Approximate values from a learned model for real and hypothetical materials

According to ML-r²SCAN, NaHgAlTe3 (space group Cc) has a low-frequency dielectric constant of 12.2.
At the ML-r²SCAN level, Cd(NH2)I (space group Pmma) shows a low-frequency dielectric constant of 8.1.